According to ML-r²SCAN+rVV10, the CoB(110)/NaRhO2(10-14) interface (remark: this method failed a lab check) has a work of separation of 2.5 J/m2.
At the ML-r²SCAN with HSE06 band edges level, the oxygen vacancy in Li8Sb2O9 [P-1] (remark: further charges may be stable) shows a (-/0) acceptor level above the valence band of 4.5 eV.
According to ML-r²SCAN+rVV10, I41/amd Sn(110) on C2/c ZnSiO3(100) (remark: this method failed a lab check) has a work of separation of 1.1 J/m2.
At the ML-r2SCAN meta-GGA level, Sc5In12B8N25 [R-3m] shows a shear modulus G of 71 GPa.